Every entry in this file is a machine-learned estimate of what the listed functional would return, not a calculated or measured result. Some random noise has been added.

The pair binding energy (neutral charge states, negative if unbound) obtained with ML-estimated HSE06 for substitutional W paired with one Ag atom in an interstitial position at nearest-neighbour distance in germanium is 1.0 eV.
With ML-estimated HSE06, the pairwise binding energy for a defect pair in crystalline InGaZnO4, with Ga and Zn ordered in rows with an interstitial Ti atom next to Be at a site normally held by Ga (remark: all defects neutral) is 5.0 eV.
The table lists the ML-estimated HSE06 association energy (energy released on pairing, with all species neutral) for Ag at a site normally held by Ge with vanadium at an interstitial site as its nearest neighbour in Ge (Fd-3m) as 1.96 eV.
The ML-estimated HSE06 result for the neutral binding energy (referenced to the two isolated neutral defects, positive if pairing is favoured) of Be on the In sublattice directly beside the Cl_i defect in InP (F-43m) is about 1.1 eV.
